Estimated by a model fitted to DFT

estimated HSE06 gives the S_N-W_Al complex in wurtzite AlN (remark: shallow levels aren't counted) a position of the -1/-2 level above the VBM of 5.41 eV. ML-predicted HSE06 gives Mg at a site normally held by Ga next to Y occupying one Ga site in wurtzite GaN (P63mc) an energy released by the reaction Mg_Ga(0) + Y_Ga(0) → Mg_Ga–Y_Ga(0) of 0.08 eV. surrogate HSE06 predicts that the first-neighbour pair formed by B substituting for Hf and substitutional Sn on the Hf site in monoclinic HfO2 has a binding energy evaluated at the host's own trapped hole's level of 0.35 eV. ML-estimated HSE06 gives Au_int with charge +2 in tetragonal ZrO2 a migration barrier of 1.95 eV.